Crystal & Space group & System & Method & Remark & Result \\
\hline
Ca$_4$In$_{12}$As$_3$Pt$_4$Au & C2/c & - & ML-DFT (r2SCAN) & - & interband ε2 (0.5 eV) 54 \\
VY$_3$O$_7$ & P$\bar{1}$ & - & ML-DFT (r2SCAN) & - & hole polaron binding 338 meV \\
AlMn$_5$As$_2$ & I4/mcm & - & ML-DFT (r2SCAN) & - & resistivity times mean free path along best axis 19.1 ×10⁻¹⁶ Ω m² \\
Cr$_3$Mg$_2$Se & P$\bar{3}$m1 & - & ML-r2SCAN+rVV10 & - & net magnetic moment 0.001 μB per atom \\
tetragonal AlGaAs$_2$ (112) [zincblende (110)]/cubic RbI (100) heterojunction & - & - & ML-r2SCAN+rVV10 with HSE06 band edges & - & conduction offset (film less substrate) -1.43 eV \\
SrIr2Sn2 & C2/m & - & ML-DFT (r2SCAN) & - & interband ε2 (1.25 eV) 20.7 \\
ZrRa$_2$Se$_4$ & I4/mmm & - & ML-r2SCAN+rVV10 & - & mean sound speed 2.24 km/s \\
Zr$_7$Ti$_3$Nb$_{13}$Si$_7$Ni$_7$ & Cm & - & ML-DFT (r2SCAN) & - & interband ε2 (1.5 eV) 32.3 \\
KTaCl6 & C2/c & - & ML-r2SCAN+rVV10 shifted to the HSE06 gap & - & Abbe number 15.9 \\
PtFe$_6$ZnTa$_4$ & P$\bar{1}$ & - & ML-DFT (r2SCAN) & - & magnetisation 0.010 T \\
Ru$_2$B$_3$/InGaAs$_2$ (001) Schottky junction & - & - & ML-r2SCAN with HSE06 band edges & this method failed a lab check & hole barrier 0.58 eV \\
Bi$_3$Cu$_5$Sc$_2$Te$_5$S$_5$ & C2/m & T = 300 K & ML-DFT (r2SCAN) & - & frequency below which heat is carried (50%) 26.3 cm-1 \\